# ML estimates for materials that may not exist (not first-principles results)

formula; space group; theory; resistivity ρ at 300 K [μΩ·cm]
monoclinic Pr3Pt8Ga3; C2/m; ML-DFT (PBEsol); 45.7